Estimates from a network trained on simulations for known or invented materials (not calculations):

ML-r²SCAN run on crystalline tantalum carbide on a-HfO2 (remark: a learned potential made the glass) finished: unrelaxed work of separation = 1.99 J/m²
ML-r²SCAN run on LaSc2N3 (P21/m), neutral N vacancy, N-rich finished: defect formation energy = 2.28 eV
ML-r²SCAN run on Ag2 Ba8 Co1 (C2/m) finished: shear modulus = 5.4 GPa
ML-r2SCAN with HSE06 band edges run on Cd1 Cu2 S3 Se1 Si1 (Cm), V_Cd center (remark: further charges may be stable) finished: transition level above valence band (0/-1) = 0.10 eV
ML-r²SCAN run on amorphous hafnium zirconium tantalum oxide (Zr/(Hf+Zr+Ta) = 0.13, Ta/(Hf+Zr+Ta) = 0.1) (remark: a learned potential made the glass) finished: static dielectric constant = 20.0
ML-G0W0 with spin-orbit coupling run on Ag2 Ga1 In1 O4 (P-3m1) finished: estimated band gap = 1.83 eV
ML-HSE06+SOC run on GaAs1−xPx (x = 0.875)/germanium heterostructure, coherently strained to (001)-oriented GaP (remark: this method failed a lab check) finished: electron barrier from the first layer into the second = -0.25 eV
ML-r²SCAN run on Er5Si3–AlGaSb2(001) interface finished: interface energy = -0.21 J/m²
ML-r2SCAN+rVV10 run on Bi2TeO5(100) [Aem2]/germanium(111) [Fd-3m], coincidence cell 3 (remark: this method failed a lab check) finished: work of separation = 0.77 J/m²
ML-r²SCAN run on As1 Ge1 Mn2 (Pmc2_1) finished: bulk modulus = 68 GPa
ML-r²SCAN run on BaRu2 (Fd-3m), neutral Ru vacancy, Ru-rich finished: defect formation energy = 0.05 eV
ML-r2SCAN+rVV10 with HSE06 band edges run on Fd-3m LaPt2(111) on R-3m NaYS2(10-14), fit 4 (remark: this method failed a lab check) finished: electron barrier = 0.48 eV
ML-r²SCAN run on La2 Mg3 Pt1 (P4/mmm), (101) surface plane finished: work function = 2.97 eV
ML-r2SCAN+rVV10 run on Sb (R-3m), dilute-limit Ta incorporation finished: heat of solution from its element = 2.27 eV
ML-r2SCAN+rVV10 run on amorphous Ga74Mg26 oxide (remark: a learned potential made the glass) finished: formation energy = -2.22 eV/atom
ML-r2SCAN+rVV10 with HSE06 band edges run on film of vanadium(110) on silica(100) (rutile type) finished: electron barrier = 3.04 eV
ML-r2SCAN+rVV10 with HSE06 band edges run on niobium carbide (100)/1L tungsten disulfide junction (remark: this method failed a lab check) finished: electron barrier = 0.23 eV
ML-r²SCAN run on Ac1 Ba3 La2 O12 Sc3 (I4mm) (remark: without LO-TO splitting) finished: top optical phonon = 689 cm-1
ML-r²SCAN run on Cu17 Pd3 Pt12 Ti1 Zn4 (R-3m) finished: plasma frequency = 4.34 eV
ML-r2SCAN+rVV10 run on amorphous silicon boron germanium oxide (B/(Si+B+Ge) = 0.11, Ge/(Si+B+Ge) = 0.05) (remark: a learned potential made the glass) finished: density = 2.24 g/cm³
ML-HSE06 run on Ba2 Ge2 Mg1 O7 (P-42_1m), Al_Ge center (remark: further charges may be stable) finished: transition level above valence band (+1/0) = 0.83 eV
ML-r²SCAN run on α-Li2MnSnS4 finished: electronic permittivity = 4.62
ML-r²SCAN run on a-BaSiAlOx (Ba:Si:Al = 44:37:19) (remark: a learned potential made the glass) finished: static dielectric constant = 10.4
ML-r2SCAN+rVV10 run on a-ZnGeWSiOx (Zn:Ge:W:Si = 45:29:16:10) (remark: a learned potential made the glass) finished: Young's modulus = 65 GPa
ML-r²SCAN run on a-Sn–Bi–Te–S (35 at.% Sn, 35 at.% Bi, 15 at.% Te and 15 at.% S) (remark: a learned potential made the glass) finished: static dielectric constant = 39.0
an ML model of the study of adsorption in HSE06 (starting from r2SCAN's structures) run on Cu3 Ir1 La4 (Pmm2), (132) surface plane finished: adsorption energy of OH by HSE06 = -2.00 eV
ML-PBEsol run on Cr2 O6 Y1 (Immm) finished: energy of formation = -2.31 eV/atom
ML-HSE06 run on Al6WSe2O18 (P21/m), interstitial Se (remark: further charges may be stable) finished: transition level above valence band (0/-1) = 3.22 eV
ML-r²SCAN run on Ac1 O5 Zn4 (P-3m1) finished: bulk modulus = 116 GPa
ML-r²SCAN run on Cu1 Ge1 P1 S1 (R3m), at T = 300 K finished: isotopically pure lattice thermal conductivity = 20.5 W/(m K)
ML-r2SCAN+rVV10 run on nickel monoaluminide (110) [Pm-3m]/Bi2In4S9(001) [P2_1/m] (remark: this method failed a lab check) finished: work of separation = 1.26 J/m²
ML-r2SCAN+rVV10 with HSE06 band edges run on Y3GaO6(110) [Cmc2_1] covered by niobium nitride (10-10) [P-6m2] (remark: this method failed a lab check) finished: electron barrier = 2.61 eV